formula & space group & functional & remark & result \\
\hline
orthorhombic InCuSrSe$_3$ & No. 63 & ML-DFT-HSE06 & - & electronic dielectric constant 7.97 \\
P63/mcm Hf5Al3N(10-10) on R-3c Al2O3(11-23), fit 2 & - & ML-r2SCAN+rVV10 & this method failed a lab check & ideal work of separation (W$_{sep}$) 2.03 J/m2 \\